Estimates from a network trained on simulations (not first-principles results).

formula, space group, functional, plasmonic FOM (−Re ε/Im ε) at 633 nm
Mg4GaPt, P4/mmm, ML-DFT (r2SCAN), 0.77
Al₄PdIr, P4/mmm, ML-DFT (r2SCAN), 0.47